Compound & Theory & Remark & Result \\
\hline
amorphous Si98Cr2 oxynitride with 42% N & ML-r²SCAN+rVV10 & a learned potential made the glass & energy of formation from the elements -2.04 eV atom⁻¹ \\
interface of Zn$_{0.125}$Cd$_{0.875}$S$_{0.125}$Se$_{0.875}$ with In$_{0.625}$Al$_{0.0625}$Ga$_{0.3125}$As on a (001) AlAs$_{0.375}$Sb$_{0.625}$ substrate & ML-HSE06+SOC & this method failed a lab check & conduction band lineup (In$_{0.625}$Al$_{0.0625}$Ga$_{0.3125}$As measured from Zn$_{0.125}$Cd$_{0.875}$S$_{0.125}$Se$_{0.875}$) -0.12 eV \\